Approximate values from a learned model for materials that may not exist

compound & space group & case & method & remark & result \\
\hline
single-layer germanium monosulfide supported on nickel monoaluminide (110) & - & - & ML-r²SCAN+rVV10 with HSE06 band edges & this method failed a lab check & n-type Schottky barrier 1.1 eV \\
amorphous Fe66P13C10B11 & - & - & ML-r²SCAN & a learned potential made the glass & material density 6.9 g cm⁻³ \\
InNi$_{9}$Y$_{2}$ & No. 160 & (0001) surface plane & ML-r²SCAN & - & E$_{vac}$ − E$_{F}$ 3.9 eV \\
Sc4Ta3NbC7 & Amm2 & - & ML-r²SCAN & - & ΔE$_{f}$ -0.8 eV/atom \\